Surrogate-model predictions

* Si2N2O (Cmc21), As on O's site next to Ge on Si's site: ML-DFT-HSE06 (remark: shallow levels aren't counted) (3+/2+) level's depth below the conduction band minimum 6.56 eV